Calculated results with some random noise added

With approximate hybrid DFT (HSE06), we obtain for a defect pair of a La substitutional on Hf and a H interstitial defect (La_{Hf}–H_{i}) in monoclinic HfZrO4 (Pc) (long-range-ordered alloy) an E_bind for (La_{Hf}–H_{i})⁺¹ formed from La_{Hf}⁰ + H_{i}⁺¹ (positive means attraction) of 0.02 eV.

With approximate hybrid DFT (HSE06), we obtain for a defect pair of a Hf substitutional on Zr and a N substitutional on O (HfZr–NO) in monoclinic ZrO2 an E_bind for (Hf_{Zr}–N_{O})⁻¹ formed from Hf_{Zr}⁰ + N_{O}⁻¹ (positive means attraction) of 0.34 eV.

With approximate hybrid DFT (HSE06), we obtain for a defect pair of a Cd substitutional on In and a Zn substitutional on In (CdIn–ZnIn) in zinc blende InP (F-43m) an E_bind for (Cd_{In}–Zn_{In})⁻² formed from Cd_{In}⁻¹ + Zn_{In}⁻¹ (positive means attraction) of -0.09 eV.

With approximate hybrid DFT (HSE06), we obtain for a defect pair of a Sc substitutional on Ga and the Ga self-interstitial (Sc_{Ga}–Ga_{i}) in hexagonal GaN (remark: the host may rearrange around Sc_Ga–Ga_i(-1)) an E_bind for (Sc_{Ga}–Ga_{i})⁻¹ formed from Sc_{Ga}⁰ + Ga_{i}⁺¹ + 2 e⁻ (positive means attraction) of 0.4 eV.

Calculations on a defect pair of an As substitutional on Si and a F interstitial defect (As_{Si}–F_{i}) in alpha-quartz SiO2 (P3221) with approximate hybrid DFT (HSE06) (remark: F_i can rearrange into a lower defect) yield an E_bind for (As_{Si}–F_{i})⁺¹ formed from As_{Si}⁺¹ + F_{i}⁰ (positive means attraction) of -0.08 eV.

With approximate hybrid DFT (HSE06), we obtain for Ti on Si's site next to interstitial N in 4H-SiC (P63mc) (remark: Ti_Si–N_i can rearrange into a lower defect; N_i can rearrange into a lower defect) an E_bind for neutral pair from neutral constituents (positive means attraction) of 1.04 eV.

Calculations on a defect pair of a C substitutional on Al and a Ti substitutional on Al (CAl–TiAl) in alpha-Al2O3 with approximate hybrid DFT (HSE06) (remark: C_Al–Ti_Al(-4) has rearranged away from the named sites; the host may rearrange around C_Al–Ti_Al(-4); the host may rearrange around C_Al(-3)) yield an E_bind for (C_{Al}–Ti_{Al})⁻⁴ formed from C_{Al}⁻³ + Ti_{Al}⁻¹ (positive means attraction) of 1.03 eV.

With approximate hybrid DFT (HSE06), we obtain for a defect pair of an O substitutional on N and a H interstitial defect (O_{N}–H_{i}) in h-BN (P63/mmc) an E_bind for (O_{N}–H_{i})⁺¹ formed from O_{N}⁺¹ + H_{i}⁰ (positive means attraction) of 0.68 eV.